Properties predicted by machine learning for possibly hypothetical materials (not first-principles results):

Calculations on 2L-Mn2SbTe2 with ML-r2SCAN+rVV10 (remark: this method failed a lab check) yield a work of separation of 0.44 J/m².
With ML-GW (G0W0@r2SCAN), we obtain for ZnFe4Co7Sb4O24 (space group C2221, orthorhombic) a predicted band gap of 1.8 eV.
Calculations on Mg3MnO4 (space group R-3m, rhombohedral) with ML-r2SCAN+U yield a shear modulus of 111 GPa.
With ML-r2SCAN+U, we obtain for the Li3WO4(211) surface (space group I-42m, tetragonal) an ionization energy of 3.7 eV.
Calculations on Ca2MgPd2 (space group C2/c) with ML-r2SCAN (remark: without LO-TO splitting) yield a top optical phonon of 271 cm-1.
Calculations on the KNaSrBr4(211) surface (space group Imma, orthorhombic) with ML-RPBE yield an adsorption energy of O by RPBE of 2.1 eV.
With ML-r2SCAN, we obtain for Nb8Co3NiGe8 (space group Pm, monoclinic) a predicted band gap of 0.0 eV.
Calculations on cubic NaCl(100) with a tetragonal TiAl(001) overlayer with ML-r2SCAN+rVV10 (remark: this method failed a lab check) yield a work of separation of 0.5 J/m².